Estimates, from a fitted model

Columns: ML-estimated bandgap [electron-volts]; ML-estimated formation enthalpy [eV/atom]; ML-estimated modulus of rigidity [GPa]
Tl0.94Fe0.06I3, 1.3 -0.33 5.6
Rh1.96Sc0.04S3 (No. 60), 0.73 -0.57 75
BiMnO5Sr, 1.6 -2.0 51
GeRb3SbSe7, 1.8 -0.76 9
O5SeZn2, 4.2 -1.4 29
Ge2InRbSe6, 2.2 -0.66 12
Na2BiCl4O4, 3.0 -1.0 10
Cs2O4W, 5.4 -2.4 9
CoGd2O6V, 1.0 -3.0 65
YVMo0.12Se1.88O8 (No. 39), 2.6 -2.1 40
Tm0.96Sc0.04V2BiO8, 2.6 -2.5 43
TbS2, 1.9 -2.0 47
S6Ta3Y, 0.77 -1.5 58
Ag3RbTe5Y2 (No. 63), 1.3 -1.0 17
BLiMgO3, 7.1 -2.8 58
BiGaSe9Y4 (No. 41), 1.5 -1.6 26